ML-r²SCAN+U predicts that a neutral O vacancy in ClNbGeO4 (Cmcm) has a M_tot(with vacancy) − M_tot(pristine) of 0.00 Bohr magnetons. ML-DFT (r2SCAN) gives a neutral terbium vacancy in Tb2MgIr2 (C2/c) (remark: 4f moments left out) a M_tot(with vacancy) − M_tot(pristine) of 0.00 Bohr magnetons. ML-DFT (r2SCAN) predicts that a neutral C vacancy in WZr3C4 (Pm-3m) has a M_tot(with vacancy) − M_tot(pristine) of 0.00 Bohr magnetons. ML-DFT (r2SCAN) predicts that a neutral oxygen vacancy in Y3GaO6 (R-3) has a M_tot(with vacancy) − M_tot(pristine) of 0.00 Bohr magnetons.